Compound & Symmetry & System & Functional & Remark & Result \\
\hline
thorium(111) (Fm-3m) contact to YNiBi(110) (F-43m) & - & - & ML-r²SCAN+rVV10 with HSE06 band edges & this method failed a lab check & Schottky barrier Φ_n 0.13 eV \\
monolayer WSe2 on NiAl(110) & - & - & ML-r²SCAN+rVV10 with HSE06 band edges & this method failed a lab check & Schottky barrier Φ_n 0.75 eV \\
crystalline PbC on amorphous HfO2 with 2 O/nm² between them & - & - & ML-r2SCAN & a learned potential made the glass & work of separation with slabs frozen at the interface geometry 1.86 J/m2 \\
ZrMgO3 & R3c, no. 161 & point defect Cu_{i} & an ML model of the study of a defect (r²SCAN, against HSE06's band edges, with one trapped carrier's self-interaction removed) & further charges may be stable & defect formation energy (DFE) with E_F at the center of the band gap, under defect-favoring growth conditions 2.76 eV \\
PtSe & P42/mmc & Pt vacancy & ML-HSE06 & further charges may be stable & charge-state transition level (0/−) referenced to the VBM 0.38 eV \\
PuBaLi2F8 & C2, no. 5 & - & ML-r2SCAN & - & formation energy -3.73 eV atom⁻¹ \\
Ge0.875Sn0.125–Si0.15625Ge0.84375 heterointerface, strained to Si0.25Ge0.75 (001) & - & - & ML-HSE06 + SOC & this method failed a lab check & band offset VBM(Ge0.875Sn0.125) − VBM(Si0.15625Ge0.84375) 0.43 eV \\
tantalum disilicide/diamond(100) interface & - & - & ML-r2SCAN & - & interfacial energy γ 4.44 J/m2 \\
Cd4BeIn2Te8 & I-4m2 & (110) surface, from the bulk band edges & ML-HSE06 & - & ionization energy 5.71 eV \\
Y8SiBi3Te4 & R-3m, no. 166 & - & ML-HSE06 & - & estimated bandgap 0.00 eV \\
CoMg30YO32 & P4/mmm, no. 123 & - & ML-r²SCAN+U & without LO-TO splitting & ω_max(Γ) 665 cm⁻¹ \\
Co5Ti4As5 & I-4, no. 82 & point defect Ga_{As}, in the growth that favours it most & ML-r²SCAN with HSE06 band edges & further charges may be stable & midgap formation energy 0.95 eV \\
Pd2NiMgO6 & P31m, no. 157 & - & ML-r²SCAN+rVV10 & - & estimated bandgap 0.97 eV \\
Co2TiIn & P4/mmm & - & ML-r2SCAN & - & intraband plasma frequency 3.23 eV \\
Cd3Hg2TeS4 & I-4m2, no. 119 & Cd_{i} migration, ion charge: 2, path: the easiest & ML-HSE06 on a learned potential's paths & - & diffusion barrier 0.35 eV \\
MgHgSb2 & P21/c & - & ML-r²SCAN+rVV10 & - & shear modulus 17.8 GPa \\
Hg3MgS4 & P32, no. 145 & at 300 K & ML-r²SCAN+rVV10 & - & monoisotopic lattice thermal conductivity 0.47 W/(m K) \\
Te41Sn31Sb28 glass & - & - & ML-r²SCAN with HSE06's shift & a learned potential made the glass; this method failed a lab check & estimated Tauc band gap 0.36 eV \\
Pt3Si & C2/m & (11-2) surface & ML-r2SCAN & - & work function φ 5.36 eV \\
amorphous Cu73Nb19Si8 oxide & - & - & ML-r²SCAN with HSE06's shift & a learned potential made the glass; this method failed a lab check & estimated Tauc band gap 3.69 eV \\
Te49Se46As5 glass & - & - & ML-r²SCAN+rVV10 & a learned potential made the glass & elastic modulus (E) 16.6 GPa \\
PbSn0.5Ti0.5O3–La0.5Bi0.5ScO3 heterointerface, strained to LaLuO3 (001) & - & - & an ML model of a dielectric-dependent hybrid + SOC & this method failed a lab check & band offset VBM(PbSn0.5Ti0.5O3) − VBM(La0.5Bi0.5ScO3) 0.16 eV \\
Ba2ThGeO6 & Fm-3m & Na on Ba's site & ML-r²SCAN with HSE06 band edges & further charges may be stable & charge-state transition level (0/−) referenced to the VBM 0.61 eV \\
Cu4MgAs2 & P-3c1, no. 165 & - & ML-r2SCAN & - & bulk modulus K 97 GPa \\
monolayer BiOCl on Pb(110) & - & - & ML-r²SCAN+rVV10 with HSE06 band edges & this method failed a lab check & Schottky barrier Φ_n -0.34 eV \\
TcLi8O6 & R-3, no. 148 & - & ML-r2SCAN & - & ε_∞ (r2SCAN) 3.60 \\
Bi4FeAl3O12 & R3c & at 300 K & ML-r²SCAN+U & - & monoisotopic lattice thermal conductivity 3.17 W/(m K) \\
Si0.62Sr0.21La0.17O1.3N0.27 glass & - & - & an ML model of a learned potential & - & density ρ 3.72 g/cm³ \\
Ni5Ga3/3C-SiC(110) interface & - & - & ML-r²SCAN with HSE06 band edges & this method failed a lab check & Schottky barrier Φ_n 0.67 eV \\
magnesium(0001)/zirconium trisulfide monolayer & - & - & ML-r²SCAN+rVV10 with HSE06 band edges & this method failed a lab check & Schottky barrier Φ_n 0.01 eV \\
ReZn2CaO6 & P-1, no. 2 & - & ML-r2SCAN & - & effective mass of electrons 3.1 m₀ \\
Ni3B on Si(110) & - & - & ML-r²SCAN with HSE06 band edges & this method failed a lab check & Schottky barrier Φ_n 0.55 eV \\